Estimated by a model fitted to DFT

## monoclinic ZrO2, Cu–F defect pair (Cu_Zr–F_O)
ML-HSE06 results
pair binding energy (energy released on pairing) for Fermi level at the host's own trapped hole's level: 0.1 eV

## monoclinic HfO2 [P21/c], Al on Hf's site next to Mn on Hf's site
surrogate HSE06 results
pair binding energy (energy released on pairing) for neutral defects: 0.87 eV

## monoclinic Ga2O3, Fe–F defect pair (Fe_Ga–F_i)
estimated HSE06 results
pair binding energy (energy released on pairing) for Fermi level at the host's own trapped hole's level: -0.03 eV

## alpha-quartz SiO2 [P3221], B–C defect pair (B_Si–C_i)
ML-HSE06 results
pair binding energy (energy released on pairing) for B_Si⁻¹ + C_i⁺² -> (B_Si-C_i)⁺¹: 4.92 eV

## β-Si3N4, Cd–vacancy defect pair (Cd_Si–V_Si)
surrogate HSE06 results
pair binding energy (energy released on pairing) for neutral defects: 2.39 eV

## theta-Al2O3 [C2/m], Se–Sr defect pair (Se_O–Sr_Al)
ML-estimated HSE06 results
pair binding energy (energy released on pairing) for Se_O⁺² + Sr_Al⁺¹ -> (Se_O-Sr_Al)⁺³: 2.48 eV